Estimates for ideal, clean interfaces

With estimated r2SCAN+rVV10, we obtain for the monoclinic Pt3Si (110)/cubic HfO2 (111) interface (remark: this method failed a lab check: work of separation) a work of separation of 1.03 J/m².
Calculations on the cubic Sc3InN (100)/cubic NaBr (100) interface with estimated r2SCAN+rVV10 (remark: this method failed a lab check: work of separation) yield a work of separation of 0.46 J/m².
With estimated r2SCAN+rVV10, we obtain for Pm-3m TiIr3(100) on Fd-3m LuIr2(100) a work of separation of 5.19 J/m².
Calculations on C2/c Nb2O5(001) on F-43m ThNiSn(110) with estimated r2SCAN+rVV10 yield a work of separation of 1.95 J/m².